Surrogate-model predictions

At the ML-r2SCAN+rVV10 level, cubic CoGa(110) on a ferroelectric orthorhombic HfO$_2$(110) substrate (remark: this method failed a lab check: work of separation) shows a work of separation of 1.51 J/m². At the ML-r2SCAN+rVV10 level, cubic FeNi$_3$(110) on a rhombohedral TlBiS$_2$(10$\bar{1}$4) substrate (remark: this method failed a lab check: work of separation) shows a work of separation of 2.59 J/m². According to ML-r2SCAN+rVV10, orthorhombic Te$_2$SO$_7$(010) on a tetragonal Ca$_4$As$_2$O(001) substrate has a work of separation of 0.33 J/m². According to ML-r2SCAN+rVV10, L12 VRh$_3$(100) on a trigonal V$_6$C$_5$(0001) substrate has a work of separation of 5.86 J/m². According to ML-r2SCAN+rVV10, tetragonal CuAl$_2$(211) on a chalcopyrite AgGaTe$_2$(110) substrate (remark: this method failed a lab check: work of separation) has a work of separation of 1.05 J/m². According to ML-r2SCAN+rVV10, Pmmn Cu3Sn(100) on P63/mmc Co(0001) has a work of separation of 3 J/m². At the ML-r2SCAN+rVV10 level, hexagonal Hf(10$\bar{1}$1) on a hexagonal NiAs(10$\bar{1}$1) substrate shows a work of separation of 4.02 J/m². According to ML-r2SCAN+rVV10, P21/c LaTaO4(001) on Pnma GeSe(001) has a work of separation of 0.46 J/m². At the ML-r2SCAN+rVV10 level, perovskite LaLuO$_3$(100) on a cubic CeO$_2$(111) substrate shows a work of separation of 1.63 J/m². According to ML-r2SCAN+rVV10, tetragonal MoO$_2$(001) on a tetragonal K$_2$UO$_4$(001) substrate (remark: this method failed a lab check: work of separation) has a work of separation of 0.76 J/m². At the ML-r2SCAN+rVV10 level, cubic InP(100) on a cubic LaN(100) substrate shows a work of separation of 1.24 J/m². According to ML-r2SCAN+rVV10, P3121 BeF2(10-10) on P6322 BaAl2O4(10-10) has a work of separation of 2.02 J/m².